ML estimates for materials that may not exist.

Ca3Mg2O2N2 [R-3m]; ML-DFT-HSE06; predicted E_gap: 3.55 eV
Gd2MgSrO6 [P21/c]; ML-DFT-HSE06; predicted E_gap: 4.40 eV
Zr5Cu5Sn5Pd2Rh3 [P-3m1]; ML-DFT-HSE06; predicted E_gap: 0.00 eV
Li3Zr4CuAg4S12 [P2/c]; ML-DFT-HSE06; predicted E_gap: 1.74 eV
Mg3Br2ClF3 [P-42m]; ML-DFT-HSE06; predicted E_gap: 5.93 eV
Hf2H2O4·2H2O [P21/c]; ML-DFT-HSE06; predicted E_gap: 5.82 eV
Ti2GaO8 [Cmm2]; ML-DFT-HSE06; predicted E_gap: 2.04 eV
NdSm2VO7 [P21/c]; ML-DFT-HSE06 (remark: 4f levels left out); predicted E_gap: 3.99 eV
MgCoMo4O8 [P63/mmc]; ML-DFT-HSE06; predicted E_gap: 2.28 eV
KLi2FeO3 [Cmcm]; an ML model of an optimally tuned hybrid; predicted E_gap: 5.28 eV
Fr8LiAg3Cl12 [Pnma]; ML-DFT-HSE06; predicted E_gap: 4.27 eV
C6H8Cl2Br4O2 [P21/c]; ML-DFT-HSE06; predicted E_gap: 4.43 eV
Mg14BaCdO16 [P4/mmm]; ML-DFT-HSE06; predicted E_gap: 3.74 eV
TiZrO2S2 [Pmma]; ML-DFT-HSE06; predicted E_gap: 1.44 eV
MnTlIn2CuSe4 [R3m]; ML-DFT-HSE06; predicted E_gap: 0.84 eV
GaB3N4 [Pmn21]; ML-DFT-HSE06; predicted E_gap: 5.71 eV